Approximate values: calculated results with some random noise added.

Approximate HSE06 predicts the binding energy E$_{b}$ (neutral pair from neutral constituents, > 0 is attractive) for Al on Ga's site next to interstitial Ga in β-Ga2O3 (C2/m) to be -0.52 eV.
For the energy on the P site in the fourth atomic layer of InP relative to the main interface site of a substitutional Se impurity (As or P site) at the In$_{0.5}$Al$_{0.5}$As/InP(001) interface (1.43×10¹⁴ per cm²), approximate HSE06 yields -0.03 eV.
As for the Y$_{2}$Ge$_{2}$O$_{7}$(001) (P4$_{3}$2$_{1}$2)/TeO$_{3}$(10-11) (R-3c) interface, the CBO (Y$_{2}$Ge$_{2}$O$_{7}$ relative to TeO$_{3}$) with approximate r2SCAN+rVV10 with HSE06 band edges comes out at about 3.56 eV.
For the work of separation W$_{sep}$ without relaxation for the interface between crystalline HfC and HfO$_{2}$ (remark: a learned potential made the glass), the approximate r2SCAN value is about 1.80 J m⁻².
As for a substitutional Ge impurity (Al or In site) at the In$_{0.5}$Al$_{0.5}$As/InP(001) interface (1.43×10¹⁴ per cm²), the energy change on moving the impurity from the interior of InP to the interior of In$_{0.5}$Al$_{0.5}$As with approximate r2SCAN comes out at -0.29 eV.
The predicted VBO (In$_{0.25}$Ga$_{0.75}$As relative to GaAs) for the In$_{0.25}$Ga$_{0.75}$As/GaAs(001) interface, using approximate HSE06, is about 0.1 eV.
The transition level (3+/+) above E$_{v}$ obtained with approximate r2SCAN for B on N's site next to C on N's site in h-BN (P63/mmc) (remark: B_N–C_N(+3) may not be converged) is about -0.69 eV.
Our approximate PBE0 estimate of the binding energy E$_{b}$ ((Al$_\text{Ga}$–Li$_\text{Ga}$)$^{-}$ from Al$_\text{Ga}^{0}$ + Li$_\text{Ga}^{-}$, > 0 is attractive) for the Li$_\text{Ga}$–Al$_\text{Ga}$ complex in β-Ga$_{2}$O$_{3}$ is 0.2 eV.
When Ga on Zn's site next to interstitial O in InGaZnO4 (P2/m, an ordered alloy) is treated with approximate HSE06, the metastable acceptor level (0/−) above E$_{v}$ is 1.6 eV.
